Crystal, Method, Remark, Predicted Tauc gap [eV]
amorphous Zr89B7Mg4 oxide, ML-r²SCAN with HSE06's shift, a learned potential made the glass; this method failed a lab check, 5.09
amorphous 38TiO2·37HfO2·8.7Ta2O5·16.3ZrO2, ML-r²SCAN with HSE06's shift, a learned potential made the glass; this method failed a lab check, 4.31
amorphous Zr55Ti40Ta5 oxide, ML-r²SCAN with HSE06's shift, a learned potential made the glass; this method failed a lab check, 4.28
amorphous Ta9Ge33Te40S18, ML-r²SCAN with HSE06's shift, a learned potential made the glass; this method failed a lab check, 0.71
amorphous 19Sc2O3·28.6SiO2·26.2SrO·26.2MgO, ML-r²SCAN with HSE06's shift, a learned potential made the glass; this method failed a lab check, 5.68
amorphous Al77Ga18Si5 oxide, ML-r²SCAN with HSE06's shift, a learned potential made the glass; this method failed a lab check, 4.81
amorphous Ta75La19Al6 oxide, ML-r²SCAN with HSE06's shift, a learned potential made the glass; this method failed a lab check, 4.80
amorphous Ge44Te56, ML-r²SCAN with HSE06's shift, a learned potential made the glass; this method failed a lab check, 0.36
amorphous 41.8Y2O3·39.7TiO2·18.4HfO2, ML-r²SCAN with HSE06's shift, a learned potential made the glass; this method failed a lab check, 4.53
amorphous Ag22Sn8Ge25Te45, ML-r²SCAN with HSE06's shift, a learned potential made the glass; this method failed a lab check, 0.35
amorphous P0.64B0.36O1.278N0.574, ML-r²SCAN with HSE06's shift, a learned potential made the glass; this method failed a lab check, 5.66
amorphous Si0.72Mg0.1Ta0.1Nb0.08O1.037N0.635, ML-r²SCAN with HSE06's shift, a learned potential made the glass; this method failed a lab check, 3.70
amorphous Sb35Se44S21, ML-r²SCAN with HSE06's shift, a learned potential made the glass; this method failed a lab check, 1.38
amorphous Si0.94Zr0.06O1.333N0.444, ML-r²SCAN with HSE06's shift, a learned potential made the glass; this method failed a lab check, 4.58
amorphous Mg14Ge36S50, ML-r²SCAN with HSE06's shift, a learned potential made the glass; this method failed a lab check, 1.76
amorphous Cu93Si7 oxide, ML-r²SCAN with HSE06's shift, a learned potential made the glass; this method failed a lab check, 3.23